Compound; Symmetry; Case; Theory; Remark; Result
Ta5MnNb3Mo6Au; P1; neutral Mn vacancy, Mn-rich; ML-DFT-r2SCAN; -; E_form 2.18 eV
amorphous La76Zr24 oxide; -; -; ML-r2SCAN with HSE06's shift; "a learned potential made the glass; this method failed a lab check"; predicted optical band gap (Tauc) 5.06 eV
orthorhombic Rb2LiNbO4; Cmc21; -; ML-DFT-r2SCAN; -; average electron effective mass 0.62 m₀
BAs(001)/TiNi2Ga interface; -; -; ML-DFT-r2SCAN; -; interface energy 0.88 J m⁻²